Estimates for ideal, clean interfaces

At the surrogate r2SCAN+rVV10 level, scandium diboride (112̄0) (P6/mmm) on strontium pyroborate (101) (P2₁/c) (remark: this method failed a lab check: work of separation) shows a work of separation of 1.4 J/m².

At the surrogate r2SCAN+rVV10 level, P-3m1 Ni2In3(0001) on P63/mcm Y5Si3(0001) shows a work of separation of 2.2 J/m².

According to surrogate r2SCAN+rVV10, MgPd(100) (Pm3̄m) on AgIn₅Se₈(001) (P4̄2m) (remark: this method failed a lab check: work of separation) has a work of separation of 1.3 J/m².

At the surrogate r2SCAN+rVV10 level, potassium iodide (100) (Fm3̄m) on indium monoselenide (0001) (P6₃/mmc) shows a work of separation of 0.2 J/m².

At the surrogate r2SCAN+rVV10 level, CoSn(0001) (P6/mmm) on RuAl₂(001) (Fddd) (remark: this method failed a lab check: work of separation) shows a work of separation of 4.1 J/m².

According to surrogate r2SCAN+rVV10, Fm-3m Cu(110) on P-31c Ti3O(10-10) has a work of separation of 3.8 J/m².

According to surrogate r2SCAN+rVV10, Na(110) on BaSO4(100) (baryte structure) (remark: this method failed a lab check: a work of adhesion's change between two substrates) has a work of separation of 0.7 J/m².

At the surrogate r2SCAN+rVV10 level, holmium(101̄0) (P6₃/mmc) on YMg(110) (Pm3̄m) shows a work of separation of 2 J/m².

According to surrogate r2SCAN+rVV10, hafnium(0001) (P6₃/mmc) on Sr₂Ru₃O₁₀(101̄) (C2/m) has a work of separation of 7.6 J/m².

According to surrogate r2SCAN+rVV10, P2/c YTaO4(001) on Pnma NaMgF3(001) has a work of separation of 1.3 J/m².

According to surrogate r2SCAN+rVV10, Ni₃Sn₄(201̄) (C2/m) on Co₂MnSi(110) (Fm3̄m) has a work of separation of 2.7 J/m².

At the surrogate r2SCAN+rVV10 level, TmIn₃(111) (Pm3̄m) on iron rhodium (111) (Pm3̄m) shows a work of separation of 3 J/m².

According to surrogate r2SCAN+rVV10, TiW(111) (Fd3̄m) [bcc (111)] on Ti₂GaN(0001) (P6₃/mmc) has a work of separation of 4.5 J/m².

According to surrogate r2SCAN+rVV10, Fd-3m LaRh2(100) on Fm-3m Pt(111) has a work of separation of 3.8 J/m².

According to surrogate r2SCAN+rVV10, Pm-3m NbRh3(111) on Fd-3m Si(100) (remark: this method failed a lab check: work of separation) has a work of separation of 3.7 J/m².

According to surrogate r2SCAN+rVV10, Zr₂Ni(211) (I4/mcm) on lanthanum tristannide (110) (Pm3̄m) has a work of separation of 2.8 J/m².